Task: estimate the ML-r²SCAN result for AlThSbO6 (space group P312) (at 300 K).
Answer: isotopically pure lattice thermal conductivity 10 W/(m K)